These calculated values have been blurred a little, so none is exact.

Approximate DFT-HSE06 | the Y<sub>Al</sub>–Va<sub>Al</sub> center in corundum (aluminum oxide) (remark: the host may rearrange around Y_Al–v_Al(+3); Y_Al–v_Al(+2) can rearrange into a lower defect; the host may rearrange around Y_Al–v_Al(+2); Y_Al–v_Al can rearrange into a lower defect) | E<sub>c</sub> − ε(+3/+2) | 7.75 eV
We consider the Va<sub>O</sub>–Va<sub>O</sub> center in wurtzite beryllia, for which the approximate DFT-HSE06 donor ionization energy (+1/0) is about 4.90 eV.
System: the Cd<sub>Ga</sub>–Mg<sub>Ga</sub> center in gallium(III) nitride; functional: approximate DFT-HSE06; E<sub>c</sub> − ε(0/-1): 2.15 eV.
The approximate DFT-HSE06 number for the donor ionization energy (+1/0) of Zr on Al's site in alpha-Al2O3 (R-3c) is about 1.74 eV.
Evaluating the E<sub>c</sub> − ε(-1/-2) for the Ca<sub>Hf</sub>–F<sub>O</sub> center in baddeleyite-type hafnia (remark: at or just beyond a band edge in HSE06) with approximate DFT-HSE06 gives about -0.2 eV.
For the B<sub>Si</sub>–C<sub>Si</sub> center in quartz (silicon dioxide) (P3<sub>2</sub>21) (remark: the host may rearrange around B_Si–C_Si(+1)), the donor ionization energy (+1/0) expected from approximate DFT-HSE06 is about 7.07 eV.
This section concerns the Nb<sub>Sn</sub>–Zn<sub>Sn</sub> center in rutile stannic oxide, whose donor ionization energy (+1/0) in approximate DFT-HSE06 is 2.1 eV.
Going by approximate DFT-HSE06, the E<sub>c</sub> − ε(+5/+3) for the C<sub>O</sub>–Si<sub>Al</sub> center in alpha-aluminum oxide (remark: C_O–Si_Al(+5) has rearranged away from the named sites; C_O–Si_Al(+5) may not be converged; the host may rearrange around C_O–Si_Al(+5)) should be about 6.12 eV.
